compound, functional, interface dipole barrier [eV]
rhombohedral GeTe (11-20)/rhombohedral Bi₂Te₃ (0001), ML-r2SCAN+rVV10, 0.10
tetragonal Zr₃GeO₈ (001)/orthorhombic Ca₃GeO (121), ML-r2SCAN+rVV10, 1.59
"orthorhombic BaAu₂P₄ (001)/orthorhombic perovskite BaTiO₃ (010), coincidence cell 3", ML-r2SCAN+rVV10, 1.16
hexagonal MgTe (11-20)/rhombohedral RbSmSe₂ (10-14), ML-r2SCAN+rVV10, 1.33
B32 LiGa (100)/Nowotny–Juza LiZnN (100), ML-r2SCAN+rVV10, 0.28
"Pnma Sr2Sn(001) on Fd-3m Si(100), fit 2", ML-r2SCAN+rVV10, -2.12
P2/c ZnWO4(110) on Pbca PdSe2(001), ML-r2SCAN+rVV10, 0.76
cubic NbRuSb (110)/hexagonal MoS₂ (0001), ML-r2SCAN+rVV10, -0.58
orthorhombic CrB (010)/rhombohedral CaGa₂As₂ (11-20), ML-r2SCAN+rVV10, 0.66
tetragonal Ca₂ZnN₂ (001)/cubic ZrOS (110), ML-r2SCAN+rVV10, -2.55
"R-3m SmSI(0001) on I-4 Cu2ZnSnS4(001), fit 2", ML-r2SCAN+rVV10, -0.60
hexagonal Ru (10-10)/cubic SrS (100), ML-r2SCAN+rVV10, 2.34